Machine-learning estimates, not calculations

| crystal | symmetry | system | functional | remark | result |
|---|---|---|---|---|---|
| bixbyite In2O3 | - | nearest-neighbor pair of a Cr atom at an interstitial site and a Hf atom occupying an In site | ML-HSE06 | shallow levels aren't counted | transition level above valence band (+3/+2) 1.76 eV |
| rutile SnO2 | P42/mnm | As on O's site next to interstitial vanadium (V, which isn't a vacancy) | estimated HSE06 | shallow levels aren't counted | E(8+/6+) - E_VBM 0.42 eV |
| monoclinic HfO2 | - | interstitial Ni atom as a nearest neighbour of the S-on-O substitution | ML-HSE06 | - | charge-neutral pair binding energy 0.65 eV |
| silicon | - | 0 state of interstitial Cr atoms | surrogate r2SCAN | - | diffusion barrier 0.96 eV |
| InGaZnO4 | P2/m | substitutional La on the In sublattice paired with substitutional Li on the Zn sublattice, an ordered alloy | surrogate HSE06 | shallow levels aren't counted | CBM-referenced depth of ε(0/-1) 2.29 eV |
| bulk hexagonal BN | - | C on B's site next to F on N's site | ML-estimated HSE06 | - | binding energy (positive if they attract) (C_B(+1) + F_N(+1) → C_B–F_N(+2)) -0.61 eV |
| wurtzite ZnO | - | vacancy of O next to interstitial N | estimated HSE06 | - | charge-neutral pair binding energy 1.68 eV |
| sinoite (Si2N2O) | - | N on the O sublattice next to a single S atom replacing O | estimated HSE06 | - | energy gain upon N_O(0) + S_O(0) → N_O–S_O(0) 0.17 eV |
| HfZrO4 | Pc | Lu on Zr's site next to Na on Hf's site, an ordered alloy | ML-estimated HSE06 | shallow levels aren't counted | 0/-1 ionization level above the VBM 1.06 eV |
| HfSiO4 | I41/amd | first-neighbour pair formed by La on the Hf sublattice and N at a site normally held by O | ML-predicted HSE06 | - | binding energy (positive if they attract) (La_Hf(-1) + N_O(-1) → La_Hf–N_O(-2)) -0.7 eV |
| α-SnO | - | K_i defect as a nearest neighbour of an interstitial H atom | ML-estimated HSE06 | - | binding energy, neutral complex from neutral partners -0.05 eV |
| wurtzite AlN | P63mc | first-neighbour pair formed by one Sn atom in place of a host Al atom and a vacant N site | surrogate HSE06 | shallow levels aren't counted | E(-1/-2) − E_VBM 4.76 eV |
| cubic InP | F-43m | nearest-neighbour configuration of Nb on the In sublattice and a single Ti atom replacing In | surrogate HSE06 | shallow levels aren't counted | CBM-referenced depth of ε(+2/+1) 0.63 eV |
| ZnSe | - | interstitial Sb atom carrying total charge +1, zinc-blende | surrogate r2SCAN | - | rate-limiting migration barrier 0.65 eV |
| beta-Si3N4 | P63/m | C-on-N substitution immediately neighbouring Be substituting for Si | ML-estimated HSE06 | - | equilibrium binding energy at the conduction band's bottom -1.99 eV |
| cubic CeO2 | - | one Ga atom in place of a host Ce atom and Sc occupying one Ce site side by side | ML-estimated HSE06 | shallow levels aren't counted | transition level above valence band (+1/0) 0.83 eV |
| wurtzite GaN | P63mc | nearest-neighbour pair of the Ga interstitial and the W_Ga substitutional defect | ML-estimated HSE06 | - | complex binding energy with E_F at the valence band's top -3.4 eV |
| monoclinic ZrO2 | P21/c | single In atom replacing Zr and W at a site normally held by Zr side by side | surrogate HSE06 | - | binding energy of the -2 complex -0.11 eV |
| wurtzite BeO | - | K on Be's site next to Zr on Be's site | ML-predicted HSE06 | - | charge-conserving binding energy for K_Be(-1) + Zr_Be(-2) → K_Be–Zr_Be(-3) -0.16 eV |
| C | Fd-3m | Ga(i)(0), diamond-cubic | estimated r2SCAN | - | diffusion barrier 3.42 eV |
| bixbyite Sc2O3 | - | Be_Sc-V_Sc pair [-4] | ML-estimated r2SCAN | - | activation energy for migration 1.92 eV |
| alpha-Ge | - | carbon atom at an interstitial site beside a N_Ge substitution | ML-estimated HSE06 | - | equilibrium binding energy at the conduction band's bottom 2.49 eV |
| 4H-SiC | - | complex of beryllium substituting for carbon and substitutional antimony on the silicon sublattice | ML-predicted HSE06 | - | binding energy (positive if they attract) (between neutral defects) 3.6 eV |
| CaF2 | Fm-3m | interstitial vanadium atom neighboring the Ca vacancy | surrogate hybrid DFT (HSE06) | - | binding energy Eb ((V_Ca–vanadium_i)′ from V_Ca′′ + vanadium_i^{•}, positive means attraction) 1.92 eV |
| α-Al2O3 | - | Ca on Al's site next to Zn on Al's site | surrogate HSE06 | - | binding energy of the complex formed via Ca_Al(+1) + Zn_Al(0) → Ca_Al–Zn_Al(+1) 0.61 eV |
| Ga2O3 | C2/m | Ga-site Cd with an adjacent Ga vacancy carrying total charge -4, β-phase | ML-r2SCAN | - | migration barrier 1.97 eV |
| C-type Y2O3 | - | single F atom replacing O directly beside S occupying one O site | ML-estimated HSE06 | shallow levels aren't counted | E_C − ε(+1/-1) 0.66 eV |
| cubic GaAs | - | K on Ga's site next to O on As's site | estimated HSE06 | shallow levels aren't counted | 0/-1 transition level relative to the CBM (downward) 1.05 eV |
| α-quartz SiO2 | P3221 | Fe_Si substitutional defect immediately neighbouring a single Zn atom replacing Si | ML-estimated HSE06 | - | binding energy evaluated at the conduction band's bottom -1.81 eV |
| zinc-blende CdTe | - | interstitial B in the 0 charge state | surrogate r2SCAN | - | kinetic barrier to long-range diffusion 0.72 eV |
| 2H-WS2 | P63/mmc | magnesium at a tungsten site paired with a chlorine atom at an interstitial site | ML-predicted HSE06 | - | binding energy (positive if they attract) (Mg_W(-2) + Cl_i(0) → Mg_W–Cl_i(-2)) 1.82 eV |
| CuAu-I ordered InGaAs2 | P-4m2 | Al on Ga's site next to C on As's site, an ordered alloy | estimated HSE06 | - | pair binding energy (Al_Ga(0) + C_As(-1) → Al_Ga–C_As(-1)) 0.08 eV |